Rough figures, taken from calculations and perturbed at random.

According to approximate r2SCAN+rVV10 with HSE06 band edges, the electron barrier from the lower sheet into the upper for the 2D heterostructure ZrSeS/PdSe₂ equals -1.18 eV.
For a system consisting of the 2D heterostructure PtTeSe/PdS₂, the approximate r2SCAN+rVV10 with HSE06 band edges electron barrier from the lower sheet into the upper is -0.6 eV.
We report the approximate r2SCAN+rVV10 with HSE06 band edges electron barrier from the lower sheet into the upper for the 2D heterostructure PtS₂/PtSSe as 0.0 eV.
This section concerns the 2D heterostructure BiTeI/Mo₀.₇₅W₀.₂₅S₂, whose electron barrier from the lower sheet into the upper in approximate r2SCAN+rVV10 with HSE06 band edges is -0.72 eV.
The electron barrier from the lower sheet into the upper obtained with approximate r2SCAN+rVV10 with HSE06 band edges for the 2D heterostructure PtS₂/MoSTe is about -0.9 eV.
Entry for the 2D heterostructure BiOCl/CdPSe₃: approximate r2SCAN+rVV10 with HSE06 band edges electron barrier from the lower sheet into the upper = -0.85 eV.
Question: For the 2D heterostructure HgI₂/Mo₀.₇₅W₀.₂₅S₂, what is the electron barrier from the lower sheet into the upper in approximate r2SCAN+rVV10 with HSE06 band edges? Answer: about 0.3 eV.
We consider the 2D heterostructure BN/HfS₃, for which the approximate r2SCAN+rVV10 with HSE06 band edges electron barrier from the lower sheet into the upper is 3.5 eV.
[approximate r2SCAN+rVV10 with HSE06 band edges] The electron barrier from the lower sheet into the upper for HfSeS on Mo0.75W0.25S2 is -0.5 eV.
For a system consisting of the 2D heterostructure PtSeS/PtS₂, the approximate r2SCAN+rVV10 with HSE06 band edges electron barrier from the lower sheet into the upper is about -0.19 eV.
For the electron barrier from the lower sheet into the upper for CdCl2 on In2Se3-tet, the approximate r2SCAN+rVV10 with HSE06 band edges value is 0.72 eV.
The electron barrier from the lower sheet into the upper obtained with approximate r2SCAN+rVV10 with HSE06 band edges for the 2D heterostructure PbO/YOBr is about 0.13 eV.
For a system consisting of the 2D heterostructure BiOCl/HgI₂, the approximate r2SCAN+rVV10 with HSE06 band edges electron barrier from the lower sheet into the upper is about -0.8 eV.
At the approximate r2SCAN+rVV10 with HSE06 band edges level, the electron barrier from the lower sheet into the upper for the 2D heterostructure MoTeS/PtS₂ is -0.79 eV.
Turning to the 2D heterostructure MoSi₂N₄/GaS, the approximate r2SCAN+rVV10 with HSE06 band edges electron barrier from the lower sheet into the upper amounts to 0.16 eV.
If approximate r2SCAN+rVV10 with HSE06 band edges is used for the 2D heterostructure PbI₂/MoSe₂, the resulting electron barrier from the lower sheet into the upper is about -0.95 eV.
